These calculated values have been blurred a little, so none is exact.

Q: What is the approximate DFT-HSE06 segregation energy (from the interior of GaAs) for B incorporated on Ga or In sites at the In$_{0.25}$Ga$_{0.75}$As/GaAs(001) heterojunction interface (sheet concentration of 1.56×10¹⁴ atoms/cm²)? A: about -0.12 eV.
The approximate DFT-HSE06 transition level above valence band (+1/0) for a defect pair of a substitutional Si impurity at the Y site and a substitutional N impurity at the O site in bixbyite Y$_{2}$O$_{3}$ is 2.51 eV.
The binding energy (positive if they attract) (Mg_Zn(0) + v_In(-3) → Mg_Zn–v_In(-3)) for Mg on Zn's site next to a vacancy of In in InGaZnO4 (P2/m, an ordered alloy) (remark: Mg_Zn–v_In(-3) can rearrange into a lower defect; Mg_Zn–v_In can rearrange into a lower defect), according to approximate DFT-r2SCAN, is 0.15 eV.
With the approximate dielectric-dependent hybrid + SOC functional, the hole barrier from the first layer into the second for the PbZr$_{0.5}$Ti$_{0.5}$O$_{3}$/LaAl$_{0.25}$Lu$_{0.75}$O$_{3}$ heterojunction on a (001) LaInO$_{3}$ substrate works out to 0.5 eV.
Result for TaN(110)/PtSe$_{2}$ monolayer (remark: the sheet didn't stay whole; this method failed a lab check: a barrier's change between two contacts, against spectra), approximate r²SCAN+rVV10 with HSE06 band edges level, electron barrier: 1.22 eV.
Using approximate r²SCAN with HSE06 band edges, we find that the electron barrier for NbRh on AlSb(001) (remark: this method failed its lab check) is about 0.9 eV.
Within approximate DFT-HSE06, the migration barrier (within the (0 0 1) plane) for vanadium migration by the interstitial mechanism in AlN (P63mc, wurtzite, charge +2, unpaired electrons: 3) (remark: r2SCAN's barrier changed by +0.47 eV from the smaller supercell to the larger, so it may not be converged in the cell's size) comes to 2.76 eV.
Result for the Al$_{0.3125}$Ga$_{0.6875}$Sb/InAs$_{0.9375}$P$_{0.0625}$ heterojunction on a (001) GaSb substrate, approximate HSE06 + SOC level, hole barrier from the first layer into the second: about 0.6 eV.
Approximate DFT-HSE06 | a defect pair of a vacancy on the Se sublattice and a substitutional Re impurity at the W site in 2H-WSe$_{2}$ (remark: the donor level of Re_W is probably too deep) | binding energy (positive if they attract) (between neutral defects) | 0.82 eV
For a defect pair of a vacancy on the O sublattice and a substitutional La impurity at the Hf site in monoclinic HfO$_{2}$ (P2$_{1}$/c), the binding energy (positive if they attract) (La_Hf(-1) + v_O(+1) → La_Hf–v_O(0)) expected from approximate DFT-HSE06 is about 0.59 eV.
As for Ge on Si's site next to interstitial Cl in diamond cubic Si (Fd-3m), the binding energy (positive if they attract) (between neutral defects) with approximate DFT-HSE06 comes out at -0.61 eV.
Q: What is the approximate DFT-r2SCAN partition energy (inside In0.5Al0.5As less inside In0.5Ga0.5As) for F as an interstitial at the interface of In0.5Al0.5As on In0.5Ga0.5As(001) (1.44×10¹⁴ per cm²)? A: about -0.8 eV.
